Properties predicted by machine learning for materials that may not exist (not first-principles results)

an ML model of a dielectric-dependent hybrid + SOC run on β-Al0.5Ga1.5O3/β-AlIn0.5Ga0.5O3 interface on a (−201) β-Lu1.25In0.25Ga0.5O3 substrate (remark: this method failed a lab check) finished: electron barrier from the first layer into the second = 0.05 eV
an ML model of a dielectric-dependent hybrid + SOC run on La0.5Bi0.5Al0.75In0.25O3/silver tantalate interface on a (001) Ba0.5Pb0.5SnO3 substrate (remark: this method failed a lab check) finished: electron barrier from the first layer into the second = -0.53 eV